Surrogate-model predictions

surrogate HSE06 run on Hf0.5Zr0.5O2 in hafnia's polar orthorhombic form, with Hf and Zr in alternate (001) planes, As replacing an O atom paired with a Ta atom occupying a Zr site (remark: shallow levels aren't counted) finished: ε(+8/+6) − E_V = 0.93 eV
ML-estimated HSE06 run on bixbyite In2O3 [Ia-3], first-neighbour pair formed by an extra N atom between lattice sites and Ga on the In sublattice (remark: shallow levels aren't counted) finished: +1/0 level, VBM-referenced = 2.12 eV
ML-predicted HSE06 run on h-BN [P63/mmc], Ge on B's site next to Hf on B's site (remark: shallow levels aren't counted) finished: ε(+2/+1) above the valence band maximum = 2.21 eV
ML-HSE06 run on beta-Ga2O3 [C2/m], C at a site normally held by Ga with the Ge-on-Ga substitution as its nearest neighbour (remark: shallow levels aren't counted) finished: energy of the +3/+2 transition above the valence band top = 0.09 eV
ML-estimated HSE06 run on ZB GaAs, complex formed by As-site O and interstitial vanadium (remark: shallow levels aren't counted) finished: charge-state transition level (+2/+1) referenced to the VBM = 0.37 eV
estimated HSE06 run on zinc-blende ZnS [F-43m], Mn_i-O_i complex (remark: shallow levels aren't counted) finished: position of the +2/+1 level above the VBM = 0.65 eV
estimated HSE06 run on w-AlN, single K atom replacing Al and I substituting for N side by side (remark: shallow levels aren't counted) finished: transition level above valence band (+1/0) = 1.26 eV
estimated HSE06 run on InGaZnO4 [P2/m], F on O's site next to Mg on In's site, an ordered alloy (remark: shallow levels aren't counted) finished: transition level above valence band (+1/0) = 0.08 eV